ML estimates for real and hypothetical materials (not simulated directly)

[ML-r2SCAN+rVV10] Cu₃Au (111) in contact with MoB (110) (remark: this method failed a lab check): work of separation = 3.10 J/m²
[ML-r2SCAN+rVV10] Pt₃Sn (111) in contact with Y₂Si₂O₇ (111) (remark: this method failed a lab check): work of separation = 0.88 J/m²
[ML-r2SCAN+rVV10] Cu₃Au (111) in contact with Zr-terminated Zr₂SnC (0001) (remark: this method failed a lab check): work of separation = 3.88 J/m²
[ML-r2SCAN+rVV10] NiAl (110) in contact with ZnO (112̄0) (remark: this method failed a lab check): work of separation = 1.58 J/m²